MgHPTeO6 [P21], (001) surface; ML-r2SCAN+rVV10; ionization potential 6.6 eV
AgCd2GaO4 [I-42m], (101) surface; ML-r2SCAN; ionization potential 5.8 eV
Ba4AlNbO8 [Cmmm], (010) surface; ML-r2SCAN; ionization potential 3.0 eV
CdH$_2$(110) slab [P4$_2$/mnm, #136]; ML-r2SCAN; ionization potential 5.9 eV
Y$_4$CaBaTe$_4$S$_4$(0001) slab [R$\bar{3}$m, #166]; ML-r2SCAN+rVV10; ionization potential 3.2 eV
Y$_2$O$_2$Te(001) slab [I4/mmm, #139]; ML-r2SCAN; ionization potential 6.2 eV
Al3B21Sb8S48 [P4/m], (110) surface; ML-r2SCAN+rVV10; ionization potential 5.8 eV
RuSiO$_6$(10$\bar{1}$1) slab [P$\bar{3}$, #147]; ML-r2SCAN+rVV10; ionization potential 8.3 eV
InLiP$_2$O$_7$(30$\bar{2}$) slab [P2$_1$, #4]; ML-r2SCAN; ionization potential 7.4 eV
Be$_3$Hg$_2$Te$_5$(30$\bar{1}$) slab [C2, #5]; ML-r2SCAN+rVV10; ionization potential 5.4 eV
CuLaSrN$_2$(101) slab [I4$_1$/amd, #141]; ML-r2SCAN; ionization potential 2.0 eV
Mg$_3$LiSiSe$_4$I$_3$(10$\bar{1}$0) slab [P6$_3$, #173]; ML-r2SCAN; ionization potential 6.1 eV
La$_2$O$_3$(101) slab [P2$_1$/m, #11]; ML-r2SCAN; ionization potential 5.2 eV
Ga$_2$Zn$_2$S$_5$(10$\bar{1}$) slab [P2$_1$, #4]; ML-r2SCAN; ionization potential 6.5 eV
CrSi$_4$Mo$_3$H$_8$O$_{16}$(11$\bar{1}$) slab [P2$_1$/m, #11]; ML-r2SCAN+rVV10; ionization potential 4.8 eV
PbO3 [P-421m], (103) surface; ML-r2SCAN+rVV10; ionization potential 7.0 eV
InPr₂LaN₄ [Ima2, no. 46], (010) slab; ML-r2SCAN+rVV10 (remark: 4f levels left out); ionization potential 3.4 eV
AuLaOSe(111) slab [P4bm, #100]; ML-r2SCAN; ionization potential 4.5 eV
MgSb$_2$(100) slab [Pna2$_1$, #33]; ML-r2SCAN+rVV10; ionization potential 4.7 eV
Mo$_3$Al$_2$O$_{12}$(201) slab [P$\bar{4}$2$_1$m, #113]; ML-r2SCAN; ionization potential 7.8 eV
YMgF$_5$(010) slab [C2/c, #15]; ML-r2SCAN+rVV10; ionization potential 9.2 eV
Sm$_2$O$_3$(01$\bar{1}$2) slab [R$\bar{3}$c, #167]; ML-r2SCAN+rVV10 (remark: 4f levels left out); ionization potential 4.6 eV
In$_2$MgSiN$_4$(110) slab [Pmn2$_1$, #31]; ML-r2SCAN+rVV10; ionization potential 4.9 eV
MgS(10$\bar{1}$0) slab [P3$_2$21, #154]; ML-r2SCAN+rVV10; ionization potential 6.3 eV